crystal  space group  theory  shear modulus [GPa]
Mo4Se  I-42d, no. 122  ML-r2SCAN  63
Mg3(AsO4)2·8H2O  C2/m  ML-r²SCAN+rVV10  28